Calculated results with some random noise added

approximate hybrid DFT (HSE06) predicts that Bi on Si's site next to Pt on Si's site in diamond cubic Si [Fd-3m] has a binding energy (positive if they attract) (Fermi level at mid-gap) of 0.19 eV.
approximate hybrid DFT (HSE06) predicts that interstitial tantalum diffusion in rhombohedral LaAlO3 (q=+5) (remark: In r2SCAN a form with the displaced host atom further from the guest, or the host further rearranged, lies up to 0.7 eV below the lowest compact form) has a migration barrier (in all three dimensions) of 3.77 eV.